All values below are estimates from a machine-learned model of what the named method would give, not calculations or measurements. Some random noise has been added.

Within estimated r2SCAN, the impurity-modified work of separation for a layer of TiAl(101) on a substrate of Hf-ended orthorhombic perovskite-type SrHfO3(101) with 6.8e14 atoms/cm² of Zr sandwiched between them (remark: not checked against measurements) comes to about 1.81 J/m2.
The relaxed work of separation (cost per unit area of detaching the film, with the impurity on the more favourable face) obtained with estimated r2SCAN+rVV10 for Nb(110) on HfSi(210) (FeB structure) with N impurities at 5.7e14 cm⁻² trapped beneath the film (remark: this method has passed no lab check, and failed one on pairs that react) is 3.2 J/m².
Density functional theory with estimated r2SCAN puts the relaxed work of separation (cost per unit area of detaching the film, with the impurity on the more favourable face) for Pt(001) on lithium niobate-type LiTaO3(10-10) with Cl at a coverage of 3/4 ML between them (remark: not checked against measurements) at 0.19 J/m2.
The estimated r2SCAN+rVV10 number for the separation energy per unit area (after relaxation, impurity kept on the side that minimizes the energy) of the Cu(111)/Ru-ended RuSi(111) (caesium chloride structure) interface with 9.8 atoms of N per square nanometre (remark: this method has passed no lab check, and failed one on pairs that react) is 2.40 J/m2.
For the Ag(001)/fluorite-type CoSi2(111) interface after the addition of a sheet density of 3.1e14 H atoms per cm² (remark: not checked against measurements), the estimated r2SCAN work of separation after relaxation is 1.34 J/m2.
Here the relaxed separation energy per unit area for the Sn(100)/fluorite-type CeO2(111) boundary decorated with a sheet density of 1.0e15 Cl atoms per cm² (remark: not checked against measurements) is given by estimated r2SCAN as 0.2 J/m².
Turning to Zn(0001) deposited over S at a coverage of 0.40 ML on B-ended W2B(001) (CuAl2 structure) (remark: not checked against measurements), the estimated r2SCAN relaxed work of separation (cost per unit area of detaching the film, with the impurity on the more favourable face) amounts to 0.22 J/m2.
In estimated r2SCAN, the relaxed work of separation (impurity left on the energetically preferred surface) associated with Co2Si-type Ni2Si(210) coated with CuZn(110), with 8.1 H atoms per square nanometre at the boundary (remark: not checked against measurements) is 1.6 J/m2.
Applied to the Ir(001)/ruthenium diboride-type RuB2(110) interface with 0.58 ML of F (remark: this method has passed no lab check, and failed one on pairs that react), estimated r2SCAN+rVV10 gives the relaxed interfacial work of separation as 0.3 J/m2.
With exchange and correlation described by estimated r2SCAN+rVV10, the relaxed interfacial work of separation for an overlayer of Ag(001) on Al-ended 211 MAX-type Ti2AlN(0001) with F at 0.55 monolayer coverage at the buried interface (remark: this method has passed no lab check, and failed one on pairs that react) is 1.0 J/m².
Here the work of separation (relaxed separated slabs minus the joined interface, per unit area, with the impurity on its preferred side) for Cu(111) on orthorhombic perovskite-type LaGaO3(100) with 13.3 S atoms per square nanometre where the two meet (remark: not checked against measurements) is given by estimated r2SCAN as about 0.17 J/m2.
Density functional theory with estimated r2SCAN+rVV10 puts the relaxed film-substrate work of separation for W(110) on orthorhombic perovskite-type CaZrO3(001) with 3/4 ML of Cr trapped beneath the film (remark: this method failed a lab check: a work of adhesion's change between two substrates) at 1.78 J/m2.
For the film-substrate work of separation (including relaxation, with the impurity remaining on the surface where it is more stable) of TiSi2(001) (C49 structure) covered first with an amount of F equivalent to 0.20 ML and then with Sn(100) (remark: not checked against measurements), estimated r2SCAN yields about 0.7 J/m².
The estimated r2SCAN+rVV10 data give the interfacial work of separation for a layer of RuAl(110) on a substrate of α-MoB-type WB(112) with N at a coverage of 1/3 ML sandwiched between them (remark: this method has passed no lab check, and failed one on pairs that react) as 3.35 J/m².
The relaxed work of separation (cost per unit area of detaching the film, with the impurity on the more favourable face) for TiN(001) on La-ended La2SiO5(010) (X1 oxyorthosilicate structure) with 3.2 atoms/nm² of Ti where the two meet (remark: not checked against measurements), according to estimated r2SCAN, is 1.5 J/m².
Our estimated r2SCAN+rVV10 estimate of the relaxed separation work (lower of the values for leaving the impurity on the film or on the substrate) for CrB-type NbB(010) covered first with a sheet density of 4.8e14 O atoms per cm² and then with TiN(001) (remark: this method has passed no lab check, and failed one on pairs that react) is 1.6 J/m2.
